Estimates, from a fitted model

# ML-estimated bulk modulus [gigapascals]; ML-estimated Vickers hardness [GPa]; ML-estimated Debye temperature [K]; ML-estimated average volume per atom [Å³]; ML-estimated melting point [K]
Ca6C, 23 0.9 248 35.9 962
Si0.81Al0.19O1.984H0.019, 70 11 583 13.75 1520
Ru4DySb12, 100 4.6 262 23.2 1395
Fe3O, 150 5.9 329 11.06 1360
RbEu0.3La0.7O2, 71 4.1 295 19.20 1858
ZrAsS (No. 129), 110 4.6 388 18.55 1740
LaCoP2 (I4/mmm), 100 6.2 396 18.61 1786
Ba2Ce5 (No. 15), 14 0.51 116 43.7 884